ML-r2SCAN+rVV10 with HSE06 band edges gives the RbAu(110)/KCl(100) heterointerface a ΔE_v (RbAu relative to KCl) of 4.32 eV.